Approximate values from a learned model for possibly hypothetical materials (not calculations):

Crystal	Symmetry	Case	Theory	Result
C1 La12 O5 Ti2	#128	-	ML-r2SCAN	rms Fermi velocity 2.75 ×10⁵ m/s
Co6 Ge3 Ni8 Zn6	#79	-	ML-r2SCAN	elastic constant (C33) 245 GPa
AgZn5Te6	C2/m	-	ML-r2SCAN	interband ε2 (1.25 eV) 4.86
cesium tetraphenylborate	#121	-	ML-r²SCAN+rVV10 and r²SCAN	largest thickness coupling k2 0.15 %
O8 Sr1 Ti4	#1	-	ML-r²SCAN+U and HSE06	largest shear thickness coupling k2 7.6 %
Hf3 N2 O3	#63	point defect Al_Hf	ML-r²SCAN, against HSE06's band edges	defect's deepest level, from the nearer band edge 0.97 eV
Al2 Mo1 Ru3	#123	-	ML-r2SCAN	width of hyperbolic range 0.003 eV
Al3 Cl4 Ga1 S16 Sr9 Zn3	#33	-	ML-r²SCAN+rVV10 and r²SCAN	mean longitudinal polar phonon 30.8 meV
Bi2 Cu2 In1 Li1 O7	#27	-	ML-r2SCAN	electronic polarisability 24.0 Å³ per formula unit
Pt1 Sr1 Ti1	#129	-	ML-r2SCAN	colour CIELAB (L*) 72.5
Al2 La1 Sc2 Y1	#123	-	ML-r2SCAN	resistivity times mean free path 21.1 ×10⁻¹⁶ Ω m²
F1 H5 N6	#96	-	ML-r²SCAN with spin–orbit coupling	r2SCAN gap with the coupling 5.43 eV